Estimates, from a fitted model

# ML-estimated Poisson's ratio ν; ML-estimated ΔH_f [eV per atom]; ML-estimated volume per atom V₀ [Å³]; ML-estimated Young modulus [GPa]
In$_{1.13}$Ga$_{0.87}$HgTe$_4$ is 0.26 -0.37 32.7 41.7
Bi2Pb2O7 [Fd-3m] is 0.30 -1.12 14.37 149
RbNa$_2$Ge$_{0.05}$Si$_{16.95}$ is 0.24 -0.05 20.2 111
TiOZn is 0.29 -1.81 11.89 181
Si$_3$P$_4$ is 0.23 -0.23 19.05 110
CeSn is 0.27 -0.82 30.5 78
SiRh3 is 0.33 -0.55 13.26 255
RbHo is 0.27 0.13 54.6 10.2